# ML estimates for materials that may not exist (not simulated directly)

When tetragonal ZnAl2Se4(001) covered by cubic La(111) is calculated with ML-r²SCAN+rVV10 with HSE06 band edges (remark: this method failed a lab check), the electron barrier is 0.88 eV. When cubic GaP(110) covered by hexagonal Tm(10-11) is calculated with ML-r²SCAN+rVV10 with HSE06 band edges (remark: this method failed a lab check; 4f levels left out), the electron barrier is 1.14 eV.